Estimated by a model fitted to DFT

## anatase TiO2 [No. 141], migration of the vanadium interstitial, q = +3
estimated r²SCAN results
migration barrier: 1.07 eV